Formula	Theory	Remark	Formation energy [eV/atom]
a-Si0.87Sc0.13O1.36N0.38	ML-DFT (r2SCAN)	a learned potential made the glass	-2.52